Surrogate-model predictions

(Lu2O3)0.52(Bi2O3)0.48 glass by ML-r²SCAN+rVV10 (remark: a learned potential made the glass) -> E_form -2.55 eV per atom
amorphous Ti75Nb25 oxide by ML-r²SCAN with HSE06's shift (remark: a learned potential made the glass; this method failed a lab check) -> predicted E_Tauc 4.03 eV
orthorhombic perovskite-type NaTaO3 (001) with an Ir (001) overlayer by ML-r²SCAN+rVV10 (remark: this method failed a lab check) -> work of separation 1.52 J/m2
Ba46Ga22Te25Se7 glass by ML-r²SCAN+rVV10 (remark: a learned potential made the glass) -> ρ 5.11 g/cm^3
AlW2As3 in P4mm, No. 99 by ML-r²SCAN -> modulus of rigidity (G) 115 GPa
1T-TaSe2/single-layer PtSe2 by ML-r²SCAN+rVV10 with HSE06 band edges (remark: this method failed a lab check) -> n-type SBH 0.86 eV
(111)-oriented Pt9RhNb2 surface in P4/mmm, No. 123 by ML-r²SCAN -> γ_surf 2.09 J/m2
junction between In0.1875Al0.8125Sb and In0.8125Al0.1875As0.8125Sb0.1875 on a (001) InAs substrate by ML-HSE06+SOC (remark: this method failed a lab check) -> CBM of In0.8125Al0.1875As0.8125Sb0.1875 relative to In0.1875Al0.8125Sb -1.08 eV
Mg2NbN3 in R3c, (02-21) surface by ML-r²SCAN -> E_vac − E_VBM 4.65 eV
BiPO4 in I41/a by ML-r²SCAN -> electron effective mass m* 1.06 m₀
Ni11O12 in P3_112, No. 151 by ML-r²SCAN+U+rVV10 (remark: without LO-TO splitting) -> ω_max(Γ) 597 cm^-1
Ge5As5P16 in P-1, No. 2 by ML-r²SCAN+rVV10 -> predicted bandgap 0.34 eV
amorphous Zn63S29Sc8 oxide by ML-r²SCAN+rVV10 (remark: a learned potential made the glass) -> elastic modulus 71 GPa
glassy Fe76Lu11P13 by ML-r²SCAN (remark: a learned potential made the glass; the modulus is about 15% above a fully relaxed glass's) -> elastic modulus 124 GPa
ordered Cd0.5Zn0.5O2 in Imma, No. 74 by ML-r²SCAN+rVV10 -> electron effective mass m* 0.88 m₀
Al6Ca4O12S in Pc, No. 7 by ML-r²SCAN+rVV10 -> hole effective mass mp* 16.2 m₀
monolayer WSSe (S side down) on CoSi2(110) by ML-r²SCAN+rVV10 with HSE06 band edges (remark: this method failed a lab check) -> n-type SBH 0.58 eV
junction between β-Al0.5Ga1.5O3 and β-Al0.75In0.5Ga0.75O3 on a (−201) β-AlIn0.5Ga0.5O3 substrate by an ML model of a dielectric-dependent hybrid+SOC (remark: this method failed a lab check) -> VBM of β-Al0.5Ga1.5O3 relative to β-Al0.75In0.5Ga0.75O3 -0.20 eV
AgMn2Ca3Sr2O8 in P2_1/c, No. 14 by ML-r²SCAN -> ion-clamped dielectric constant (r²SCAN) 4.93
Cmcm Sr3Sn2O7(100) on P-4m2 AlInP2(100) [zincblende (110)] by ML-r²SCAN+rVV10 with HSE06 band edges -> VBM of Sr3Sn2O7 relative to AlInP2 -2.28 eV
Sr5In2Ga in Pbam, (100) surface by ML-r²SCAN+rVV10 -> work function Φ 2.66 eV
Ni (111)/single-layer PtSe2 by ML-r²SCAN+rVV10 with HSE06 band edges (remark: this method failed a lab check) -> n-type SBH 1.12 eV
GaKRb2Sb2 in Ibam, No. 72 by ML-r²SCAN -> εs 11.3
Te0.74Sc0.23Y0.03O1.291N0.386 glass by ML-r²SCAN (remark: a learned potential made the glass) -> E_form -1.60 eV per atom
junction between β-Al0.75Ga1.25O3 and β-Al0.5In0.25Ga1.25O3 on a (−201) β-AlIn0.25Ga0.75O3 substrate by an ML model of a dielectric-dependent hybrid+SOC (remark: this method failed a lab check) -> CBM of β-Al0.5In0.25Ga1.25O3 relative to β-Al0.75Ga1.25O3 -0.30 eV
Li2SiSe3 in Cmc2_1, No. 36, silicon-on-lithium antisite defect (Si_{Li}) by ML-HSE (remark: further charges may be stable) -> (0/-) charge transition level above the VBM 2.53 eV
lithiophosphate-type Li3PO4 (110) with a Pb (111) overlayer by ML-r²SCAN+rVV10 (remark: this method failed a lab check) -> work of separation 0.28 J/m2
In0.5Ga0.5As/In0.1875Al0.75Ga0.0625As0.5Sb0.5 on InAs(110) by ML-HSE06+SOC (remark: this method failed a lab check) -> VBM of In0.5Ga0.5As relative to In0.1875Al0.75Ga0.0625As0.5Sb0.5 0.04 eV
Cu9Hg4Be3Ga4Te20 in I-4, (102) surface by ML-r²SCAN -> F adsorption energy (r2SCAN) -0.67 eV
TaN (11-20) (P-62m) on MnPS3 (001) by ML-r²SCAN+rVV10 (remark: this method failed a lab check) -> work of separation 0.29 J/m2
Al2Nb3YO12 in R32, No. 155, vacant oxygen site (Va_{O}) by ML-HSE (remark: further charges may be stable) -> (+/0) charge transition level above the VBM 4.25 eV
Ga2NiCa3 in P1, No. 1 by ML-HSE -> predicted bandgap 0.00 eV